Values estimated by a neural network (not simulated directly).

Formula, Symmetry, System, Functional, Energy cost of swapping two nearby atoms [eV]
InTlO3, R-3c, "Tl and In on each other's sites, charge: 0", ML-r²SCAN, 0.56
WSn2, P6222, "tungsten–tin anti-site defect pair, charge: 0", ML-r²SCAN, 2.83
Zr2Ir2Ge, C2/c, "iridium–zirconium anti-site defect pair, charge: 0", ML-r2SCAN+rVV10, 3.05
TiMoSi, Pnma, "Mo and Ti on each other's sites, charge: 0", ML-r²SCAN, 0.74
MgSiAs2 (magnesium silicon arsenide), I-42d, "magnesium–silicon anti-site defect pair, charge: 0", ML-r2SCAN+rVV10, 1.71
ordered Ba0.5Ca0.5Sn2, P-3m1, "tin–calcium anti-site defect pair, charge: 0", ML-r²SCAN, 1.59
CeP2 (cerium diphosphide), Cc, "cerium–phosphorus anti-site defect pair, charge: 0", ML-r2SCAN+rVV10, 4.29
TiSi2, Cmmm, "Si and Ti on each other's sites, charge: 0", ML-r²SCAN, 3.62
In4Ga5, I4/mmm, "gallium–indium anti-site defect pair, charge: 0", ML-r²SCAN, 0.05
Li6O2(O2), P21/c, "O and Li on each other's sites, charge: 0", ML-r²SCAN, 3.91
NiFeAlO4, Imma, "Ni and Fe on each other's sites, charge: 0", ML-r2SCAN+U, 0.22
Cu2Ge, I4/mmm, "copper–germanium anti-site defect pair, charge: 0", ML-r²SCAN, 0.77